Approximate values from a learned model for real and hypothetical materials.

When Na9Rh3SO10F4 [P2/m] is calculated with ML-r2SCAN, the electronic part of the polarisability (αel) is 34.0 Å³ per formula unit.

When BiCrBPTe6 [P-1] is calculated with ML-HSE06, the electronic part of the polarisability (αel) is 53.1 Å³ per formula unit.

When BaSr2As2 [P-3m1] is calculated with ML-HSE06, the electronic part of the polarisability (αel) is 27.3 Å³ per formula unit.

When GeB4S8 [F-43m] is calculated with ML-HSE06, the electronic part of the polarisability (αel) is 32.4 Å³ per formula unit.

When Mn2CoTa2O8 [C2/c] is calculated with ML-HSE06, the electronic part of the polarisability (αel) is 19.0 Å³ per formula unit.

We ran ML-HSE06 on SrCaAs2O7 [P-1] and found that its electronic part of the polarisability (αel) is 14.1 Å³ per formula unit.

We ran ML-r2SCAN on Ta2O5 [C2/c] and found that its electronic part of the polarisability (αel) is 11.3 Å³ per formula unit.

We ran ML-r2SCAN on orthorhombic Ru2Ge3 and found that its electronic part of the polarisability (αel) is 16.4 Å³ per formula unit.

When AgZn3(CO3)4 [C2] is calculated with ML-HSE06, the electronic part of the polarisability (αel) is 24.4 Å³ per formula unit.

We ran ML-r²SCAN and r²SCAN+rVV10 on MgCdTeS [P3m1] and found that its electronic part of the polarisability (αel) is 16.9 Å³ per formula unit.

We ran ML-r²SCAN+U and HSE06 on Zn7Fe22O40 [Cm] and found that its electronic part of the polarisability (αel) is 55.3 Å³ per formula unit.

When Ba2HfZrS6 [Fm-3m] is calculated with ML-r²SCAN and r²SCAN+rVV10, the electronic part of the polarisability (αel) is 40.4 Å³ per formula unit.

When Rb2Sn7Ge7O22 [P4/nbm] is calculated with ML-HSE06, the electronic part of the polarisability (αel) is 60.7 Å³ per formula unit.

When Cu2ZnSiO4 [Pmn2_1] is calculated with ML-r2SCAN, the electronic part of the polarisability (αel) is 11.0 Å³ per formula unit.

We ran ML-HSE06 on CaMnP2O7 [P21/c] and found that its electronic part of the polarisability (αel) is 11.9 Å³ per formula unit.

We ran ML-HSE06 on CeGe3N5 [P2_12_12_1] and found that its electronic part of the polarisability (αel) is 17.7 Å³ per formula unit.

We ran ML-HSE06 on NdPO4 [I41/a] and found that its electronic part of the polarisability (αel) is 7.4 Å³ per formula unit.

When Li3InV2O8 [C2/m] is calculated with ML-r2SCAN, the electronic part of the polarisability (αel) is 17.9 Å³ per formula unit.

When Ca5As3O12F [P-1] is calculated with ML-r2SCAN, the electronic part of the polarisability (αel) is 26.4 Å³ per formula unit.

We ran ML-HSE06 on HgBi4S7 [Cm] and found that its electronic part of the polarisability (αel) is 59.3 Å³ per formula unit.

When ZrMn2O6 [C2/c] is calculated with ML-HSE06, the electronic part of the polarisability (αel) is 14.1 Å³ per formula unit.

When BaAg2TiS4 [I222] is calculated with ML-r2SCAN, the electronic part of the polarisability (αel) is 31.3 Å³ per formula unit.

We ran ML-r²SCAN and r²SCAN+rVV10 on NaHoHgTe3 [Cmcm] and found that its electronic part of the polarisability (αel) is 31.4 Å³ per formula unit.

We ran ML-r2SCAN on Na7La7HfTe14S2 [P2_1] and found that its electronic part of the polarisability (αel) is 85 Å³ per formula unit.

When LaScO3 [R-3c] is calculated with ML-r2SCAN, the electronic part of the polarisability (αel) is 8.7 Å³ per formula unit.

When Ba3MgTiWO9 [C2/m] is calculated with ML-HSE06, the electronic part of the polarisability (αel) is 25.5 Å³ per formula unit.

We ran ML-r2SCAN on RbSbF6 [R-3] and found that its electronic part of the polarisability (αel) is 7.6 Å³ per formula unit.

When Ca2P2O7 [C2/m] is calculated with ML-HSE06, the electronic part of the polarisability (αel) is 11.9 Å³ per formula unit.

When Hg3AsO4I [P63mc] is calculated with ML-HSE06, the electronic part of the polarisability (αel) is 24.8 Å³ per formula unit.

We ran ML-r²SCAN+U and HSE06 on RbCrW2O8 [P2/c] and found that its electronic part of the polarisability (αel) is 18.8 Å³ per formula unit.

When CsSmMo2O8 [P2/c] is calculated with ML-r2SCAN, the electronic part of the polarisability (αel) is 21.4 Å³ per formula unit.

When BaAl4Se7 [Pmn2_1] is calculated with ML-r²SCAN and r²SCAN+rVV10, the electronic part of the polarisability (αel) is 45.7 Å³ per formula unit.